| crystal | symmetry | theory | estimated band-gap energy [eV] |
|---|---|---|---|
| Ti4InSiC2 | P-6m2 | ML-r2SCAN | 0.0 |